Machine-learning estimates, not calculations

formula & functional & work of separation [J m-2] \\
\hline
cubic LiZn(110) covered by tetragonal Sn(100) & ML-estimated r2SCAN+rVV10 & 1.44 \\